Machine-learning estimates for possibly hypothetical materials.

ML-r²SCAN with HSE06 band edges predicts that a Te-on-Sb antisite in Al21Cu7Sb14Te14Se (P-4m2) (at the allowed chemical potentials that minimize its formation energy) (remark: further charges may be stable) has an energy of defect formation with the Fermi level at the gap centre of 0.5 eV.
ML-r²SCAN+rVV10 with HSE06 band edges gives substitutional Sb on the Te site in KLiTe (Pnma) (at the allowed chemical potentials that minimize its formation energy) (remark: further charges may be stable) an energy of defect formation with the Fermi level at the gap centre of 0.5 eV.
ML-r²SCAN with HSE06 band edges predicts that substitutional Cl on the Se site in LiGeSe2 (P-1) (at the allowed chemical potentials that minimize its formation energy) (remark: further charges may be stable) has an energy of defect formation with the Fermi level at the gap centre of 0.8 eV.
ML-r²SCAN with HSE06 band edges gives interstitial Cs in Cs2NpO4(O2) (Immm) (in the growth that favours it most) (remark: further charges may be stable) an energy of defect formation with the Fermi level at the gap centre of 1.0 eV.